Task: estimate the ML-r2SCAN result for Ga2Mo [Cm].
Answer: plasma energy 2.74 eV

Q: What does ML-r2SCAN+rVV10 with HSE06 band edges give for F-43m NiMnSb(111) on F-43m ZnSe(100) (remark: this method failed a lab check)?
A: The φBn is 1.13 eV.

Q: What does ML-r2SCAN+rVV10 give for H14 Na2 O9 S4 Se4 [Pc, no. 7]?
A: The predicted E_gap is 2.71 eV.

Q: What does an ML model of a dielectric-dependent hybrid with spin–orbit coupling give for SrSnO3/Sr0.5Pb0.5Zr0.25Sn0.75O3 on BaTiO3(001) (remark: this method failed a lab check)?
A: The conduction-band edge of Sr₀.₅Pb₀.₅Zr₀.₂₅Sn₀.₇₅O₃ above that of SrSnO₃ is 1.04 eV.

Task: estimate the ML-r2SCAN result for In1 La1 N2 [R3̄m, no. 166].
Answer: formation energy from the elements -0.67 eV/atom

Task: estimate the ML-r2SCAN+rVV10 result for a Rh₂P(100)/trigonal La₂O₃(011̄1) junction (remark: this method failed a lab check).
Answer: ideal work of separation 1.71 J/m²

Q: What does ML-r2SCAN+U give for a La2 Mg1 O6 Si1(101̄) slab [P2₁/c, no. 14] (from the bulk band edges)?
A: The valence band maximum below the vacuum level is 6.31 eV.

Q: What does ML-HSE06 with spin–orbit coupling give for GaSb/Al0.1875Ga0.8125N on ZnO(0001) (remark: this method failed a lab check)?
A: The valence-band edge of GaSb above that of Al₀.₁₈₇₅Ga₀.₈₁₂₅N is 2.01 eV.

Q: What does ML-r2SCAN+rVV10 give for Fm-3m Na2S(111) on P4mm BaTiO3(100) (remark: this method failed a lab check)?
A: The ideal work of separation is 0.89 J/m².

Task: estimate the ML-r2SCAN+rVV10 with HSE06 band edges result for ScNi₂(100)/As₂S₃(010) (remark: this method failed a lab check).
Answer: φBn 1.38 eV

Task: estimate the ML-r2SCAN+rVV10 with HSE06 band edges result for Li₂O(111) with an YNbO₄(221̄) overlayer.
Answer: valence-band edge of YNbO₄ above that of Li₂O -1.21 eV

Q: What does ML-r2SCAN give for the Ca–Sr antisite pair in Ba3 Ca3 Sr1 [P6/mmm, no. 191] (charge: 0)?
A: The antisite pair formation energy (nearby sites) is -0.13 eV.